# Neural-network predictions for materials that may not exist

[ML-r2SCAN meta-GGA] amorphous Zr57Si23Hf20 oxide (remark: a learned potential made the glass): static dielectric constant ε_0 = 17
[ML-r2SCAN meta-GGA] amorphous 75.8SiO2-16.1P2O5-8.1Li2O (mol%) (remark: a learned potential made the glass): static dielectric constant ε_0 = 4.4
[ML-r2SCAN meta-GGA] a-Ge21Sb73In6 (remark: a learned potential made the glass): static dielectric constant ε_0 = 34
[ML-r2SCAN meta-GGA] a-Mg0.32Al0.31Si0.29Zr0.08O0.61N0.61 (remark: a learned potential made the glass): static dielectric constant ε_0 = 11
[ML-r2SCAN meta-GGA] a-Si0.76Zr0.24O0.858N0.761 (remark: a learned potential made the glass): static dielectric constant ε_0 = 10
[ML-r2SCAN meta-GGA] amorphous Nb76Ni24 oxide (remark: a learned potential made the glass): static dielectric constant ε_0 = 22
[ML-r2SCAN meta-GGA] amorphous 71SiO2-17.4Al2O3-11.6K2O (mol%) (remark: a learned potential made the glass): static dielectric constant ε_0 = 5.4
[ML-r2SCAN meta-GGA] amorphous 36.1Ta2O5-34TiO2-29.9ZrO2 (mol%) (remark: a learned potential made the glass): static dielectric constant ε_0 = 22
[ML-r2SCAN meta-GGA] amorphous 62TeO2-38ZnO (mol%) (remark: a learned potential made the glass): static dielectric constant ε_0 = 17
[ML-r2SCAN meta-GGA] amorphous Al55N24P21 oxide (remark: a learned potential made the glass): static dielectric constant ε_0 = 6.7
[ML-r2SCAN meta-GGA] amorphous 63.7WO3-24.6SiO2-11.7Nb2O5 (mol%) (remark: a learned potential made the glass): static dielectric constant ε_0 = 10
[ML-r2SCAN meta-GGA] amorphous In72Ga24Zn4 oxide (remark: a learned potential made the glass): static dielectric constant ε_0 = 15
[ML-r2SCAN meta-GGA] amorphous 78.6HfO2-10.7Ta2O5-8.3Y2O3-2.4SiO2 (mol%) (remark: a learned potential made the glass): static dielectric constant ε_0 = 19
[ML-r2SCAN meta-GGA] a-Ge28Te58Se14 (remark: a learned potential made the glass): static dielectric constant ε_0 = 22
[ML-r2SCAN meta-GGA] amorphous 69SiO2-16HfO2-15TiO2 (mol%) (remark: a learned potential made the glass): static dielectric constant ε_0 = 6.3
[ML-r2SCAN meta-GGA] amorphous In58Sn28Ga14 oxide (remark: a learned potential made the glass): static dielectric constant ε_0 = 15